Predictions of a model fitted to DFT for possibly hypothetical materials (not first-principles results).

Task: estimate the ML-r2SCAN+rVV10 with HSE06 band edges result for a cubic SrCl₂ (111)/trigonal CaMg₂As₂ (0001) junction.
Answer: barrier height for holes going from SrCl₂ to CaMg₂As₂ -4.49 eV

Q: What does ML-r2SCAN+rVV10 with HSE06 band edges give for an orthorhombic SiS₂ (010)/orthorhombic Sc₂S₃ (001) junction?
A: The barrier height for holes going from SiS₂ to Sc₂S₃ is -1.53 eV.

Task: estimate the ML-r2SCAN+rVV10 with HSE06 band edges result for P21 HfZrO4(001) [ferroelectric hafnia (100)] on P-4m2 AlInP2(100) [zincblende (110)].
Answer: barrier height for holes going from HfZrO₄ to AlInP₂ -3.27 eV

Task: estimate the ML-r2SCAN+rVV10 with HSE06 band edges result for a ferroelectric orthorhombic HfO₂ (110)/tetragonal CuGaSe₂ (110) junction, lattice match 2.
Answer: barrier height for holes going from HfO₂ to CuGaSe₂ -3.24 eV

Q: What does ML-r2SCAN+rVV10 with HSE06 band edges give for an orthorhombic V₂MoO₈ (010)/orthorhombic AlGaN₂ (010) [wurtzite (10-10)] junction?
A: The barrier height for holes going from V₂MoO₈ to AlGaN₂ is -0.37 eV.

Q: What does ML-r2SCAN+rVV10 with HSE06 band edges give for a tetragonal K₂PdCl₄ (001)/cubic BaSe (100) junction?
A: The barrier height for holes going from K₂PdCl₄ to BaSe is -1.91 eV.

Q: What does ML-r2SCAN+rVV10 with HSE06 band edges give for an orthorhombic Na₂PtO₂ (011)/tetragonal GeO₂ (100) junction?
A: The barrier height for holes going from Na₂PtO₂ to GeO₂ is 3.26 eV.

Q: What does ML-r2SCAN+rVV10 with HSE06 band edges give for a trigonal CaMg₂Sb₂ (0001)/tetragonal BaTiO₃ (100) junction?
A: The barrier height for holes going from CaMg₂Sb₂ to BaTiO₃ is 3.48 eV.

Task: estimate the ML-r2SCAN+rVV10 with HSE06 band edges result for a cubic SrCl₂ (111)/antifluorite Li₂O (111) junction.
Answer: barrier height for holes going from SrCl₂ to Li₂O -3.18 eV

Q: What does ML-r2SCAN+rVV10 with HSE06 band edges give for an orthorhombic Sr₃As₄ (010)/tetragonal InPS₄ (100) junction?
A: The barrier height for holes going from Sr₃As₄ to InPS₄ is 1.87 eV.

Task: estimate the ML-r2SCAN+rVV10 with HSE06 band edges result for a trigonal SnSe₂ (0001)/orthorhombic BaTiO₃ (100) junction, lattice match 4.
Answer: barrier height for holes going from SnSe₂ to BaTiO₃ 0.46 eV

Task: estimate the ML-r2SCAN+rVV10 with HSE06 band edges result for a hexagonal LiO (0001)/tetragonal SnO₂ (110) junction.
Answer: barrier height for holes going from LiO to SnO₂ 2.53 eV

Q: What does ML-r2SCAN+rVV10 with HSE06 band edges give for F-43m CdS(110) on Fdd2 PdF4(010)?
A: The barrier height for holes going from CdS to PdF₄ is 1.48 eV.

Q: What does ML-r2SCAN+rVV10 with HSE06 band edges give for a hexagonal PbI₂ (0001) [4H polytype]/cubic NaCl (110) junction, lattice match 2?
A: The barrier height for holes going from PbI₂ to NaCl is 1.13 eV.

Task: estimate the ML-r2SCAN+rVV10 with HSE06 band edges result for a hexagonal LiO (112̄0)/monoclinic BiVO₄ (110) junction, lattice match 2.
Answer: barrier height for holes going from LiO to BiVO₄ 0.36 eV

Q: What does ML-r2SCAN+rVV10 with HSE06 band edges give for P21/c Ca3WO6(10-1) on P-4m2 InGaAs2(100) [zincblende (110)]?
A: The barrier height for holes going from Ca₃WO₆ to InGaAs₂ is -3.33 eV.